Rough figures, taken from calculations and perturbed at random

We ran approximate HSE06 on a Sn substitutional on Hf adjacent to an O self-interstitial (Sn_Hf–O_i) in monoclinic hafnium oxide [P21/c] and found that its double donor level (+2/+1) below E_c is 4.65 eV.